Ba₂Cu₂O₅ (021) surface (Pbam) | ML-RPBE | E_ads(N) from RPBE: 1.46 eV
Sc (321) surface (I-43d) | ML-RPBE | E_ads(H) from RPBE: -1.03 eV
SnBiAs (10-1) surface (C2/m) | ML-RPBE | energy of adsorption of CO (GGA-RPBE): 0.00 eV
Sn₆Bi₂₉B₃₁O₅ (001) surface (I4mm) | ML-RPBE | energy of adsorption of OH (GGA-RPBE): 0.26 eV
TaV₂Cr₆Fe₅ (001) surface (P4/mmm) | ML-r²SCAN | E_ads of H₂O (r2SCAN): -0.77 eV
Zr₂Au₂Pb (010) surface (Cmmm) | ML-RPBE | E_ads(H) from RPBE: -0.11 eV
Ba₂RhCu₂ (0001) surface (R-3m) | ML-RPBE | E_ads(O) from RPBE: -1.35 eV
Y₆P₂TeS₃ (310) surface (C2/m) | an ML model of the study of adsorption in HSE06+D4 (starting from r²SCAN's structures) | OH adsorption energy (HSE06+D4): -1.65 eV
Zn3Co4Ge7 (I4/mmm), (116) surface | ML-RPBE | energy of adsorption of HCOO (GGA-RPBE): -1.14 eV
Sr₄Ag₉BiAu₇ (100) surface (Pnnm) | ML-RPBE | E_ads(N) from RPBE: 1.41 eV
Hf₂Mo₃N₄ (10-1) surface (C2/m) | ML-BEEF-vdW, on RPBE's structures | E_ads of CO (BEEF-vdW): -1.66 eV
La₄Y₃MgCu₈ (10-1) surface (Pm) | ML-r²SCAN | E_ads of NH₃ (r2SCAN): -0.93 eV